Surrogate-model predictions

formula & space group & case & theory & remark & result \\
\hline
gallium(III) arsenide & - & Ca–vacancy complex (Ca$_{\mathrm{Ga}}$–V$_{\mathrm{Ga}}$) & surrogate HSE & shallow levels aren't counted & transition level above valence band (-2/-3) 0.87 eV \\
zinc(II) oxide & - & Si–Co complex (Si$_{\mathrm{O}}$–Co$_{\mathrm{i}}$) & estimated HSE & shallow levels aren't counted & transition level above valence band (+3/+2) 0.66 eV \\
wurtzite GaN & P63mc & Re on Ga's site next to a vacancy of Ga & surrogate HSE & shallow levels aren't counted & transition level above valence band (0/-1) 1.94 eV \\
2H-WSe2 & P63/mmc & B on W's site next to Re on W's site & ML-HSE & shallow levels aren't counted & transition level above valence band (-1/-2) 0.95 eV \\
corundum (aluminum oxide) & - & Br–Fe complex (Br$_{\mathrm{O}}$–Fe$_{\mathrm{Al}}$) & estimated HSE & shallow levels aren't counted & transition level above valence band (+1/0) 3.64 eV \\
beta-gallium(III) oxide & C2/m & Ti–Y complex (Ti$_{\mathrm{Ga}}$–Y$_{\mathrm{Ga}}$) & ML-HSE & shallow levels aren't counted & transition level above valence band (+1/0) 3.62 eV \\
beta-silicon nitride & - & Br–Na complex (Br$_{\mathrm{N}}$–Na$_{\mathrm{i}}$) & estimated HSE & shallow levels aren't counted & transition level above valence band (+3/+1) 2.48 eV \\
silicon & - & Ag–Bi complex (Ag$_{\mathrm{Si}}$–Bi$_{\mathrm{Si}}$) & surrogate HSE & shallow levels aren't counted & transition level above valence band (+1/0) 0.33 eV \\